Approximate values: calculated results with some random noise added.

The approximate DFT-r2SCAN data give the activation barrier for 3D migration (upper bound) for Hf migration by the interstitial mechanism in YF3 (Pnma, orthorhombic, charge +4) (remark: The lowest form's or the saddle's largest moves, in the smaller cell and then in HSE06, add up to over 0.8 Å, so HSE06's value is less sure) as 1.84 eV.
Density functional theory with approximate DFT-r2SCAN puts the E_seg,min for Sn in Ta at 400 K at about -0.5 eV.
The approximate r²SCAN with hybrid band edges valence band offset (VBO, barrier for holes) for an a-La₀.₉Si₀.₁O₁.₅₅/GaN stack (remark: a learned potential made the glass) is about 0.44 eV.
At the approximate DFT-r2SCAN level, the segregation free energy at grain boundaries (ΔF_seg) for Sr in the Ag matrix (T = 800 K) is -0.6 eV.
The approximate DFT-HSE06 functional places the binding energy for EF at the CBM (positive = bound) for a Sn substitutional on Ga adjacent to an O vacancy in indium gallium zinc oxide (InGaZnO₄) (#10, an ordered alloy) at 1.21 eV.
Evaluating the migration barrier for 3D diffusion for K migration by the interstitial mechanism in AlAs (F-43m, zinc-blende, charge +1) with approximate DFT-HSE06 gives about 1.4 eV.
Result for P-43n Ag3PO4(110) on F-43m InAs(110), approximate r²SCAN+rVV10 with HSE06 band edges level, conduction band offset (Ag₃PO₄ relative to InAs): 0.12 eV.
Density functional theory with approximate r²SCAN (Ansatz, on VASP's structure, k points: 3, spin orbit: False) puts the bulk-to-site segregation energy for Sb substituting for Si in plane 5 (site 8, 4 Si neighbors) at the a-Ti₀.₅₀Si₀.₅₀/Si interface, wide sample 1 at about -0.3 eV.
The approximate DFT-r2SCAN value of the highest saddle-point energy for solute jumps for vacancy-mediated Ga diffusion on the Y sublattice in rhombohedral yttrium oxide fluoride (q = -3) is 3.06 eV.
The table lists the approximate DFT-r2SCAN activation barrier for 3D migration (upper bound) for Fe migration by the interstitial mechanism in AlN (P63mc, wurtzite, charge +2) (remark: At the highest saddle the closed shell isn't the lowest electronic state; If the spin changes on the way, to 4 unpaired electrons, the barrier in r2SCAN could be as low as 1.30 eV; In HSE06 the form with 4 unpaired electrons is 0.10 eV lower, and its own barrier is 1.11 eV; If the spin changes on the way, to 2 unpaired electrons, the barrier in r2SCAN in the smaller cell could be as low as 1.97 eV) as about 3.73 eV.
Entry for the Ge/Si(001) heterojunction with Al on an interfacial Ge or Si site (1.69×10¹⁴ per cm²): approximate DFT-HSE06 transfer energy from bulk Si to bulk Ge = -0.70 eV.
For the Rh Σ13(320) GB with substitutional N at the small-volume site, we find the approximate r²SCAN (VASP, on a learned potential's structure, coarse mesh) energy of segregation per defect to be about -0.1 eV.
For reference, the approximate r²SCAN (VASP, relaxed, force limit: 0.01) bulk-to-site segregation energy for the B impurity occupying Si site 11 in the amorphous Ti₀.₅₀Si₀.₅₀ contact film on Si (sample 8, neighbouring atoms: 7 Ti and 2 Si) is about -0.44 eV.
The entry for the InAs/In₀.₄₃₇₅Ga₀.₅₆₂₅As₀.₀₆₂₅P₀.₄₃₇₅Sb₀.₅ interface on a (001) InAs substrate records the approximate HSE06 + SOC valence band offset (InAs relative to In₀.₄₃₇₅Ga₀.₅₆₂₅As₀.₀₆₂₅P₀.₄₃₇₅Sb₀.₅) as about -0.38 eV.
For a system consisting of Mn in place of Al or Ga at the interface of Al0.25Ga0.75As on GaAs(001) (1.56×10¹⁴ per cm²), the approximate DFT-r2SCAN interfacial segregation energy relative to bulk GaAs is about 0.0 eV.
Method: approximate r²SCAN (Ansatz, unrelaxed, spin orbit: False); property: change in electron barrier height (ΔΦB,n); structure: Si₀.₅Ge₀.₅ contacted by amorphous Ti₀.₅₀(Si,Ge)0.50 (sample 19) with In in place of Ge at site 3 of plane 2 (neighboring atoms: 2 Ge, 2 Si); value: about 0.3 eV.
Next is Mg on C's site next to Mg on C's site in C (Fd-3m) (remark: Mg_C–Mg_C(+2) is lower with its parts further apart; Mg_C–Mg_C(+2) may not be converged; a lower state of Mg_C–Mg_C(+2) may be missing), where approximate DFT-HSE06 puts the (+2/-2) thermodynamic transition level below the conduction band edge at 3.52 eV.
Result for the In₀.₂₅Ga₀.₇₅As/GaAs(001) heterostructure with an interfacial As atom replaced by N (1.56×10¹⁴ per cm²), approximate DFT-r2SCAN level, partitioning energy (bulk In₀.₂₅Ga₀.₇₅As minus bulk GaAs): -0.10 eV.
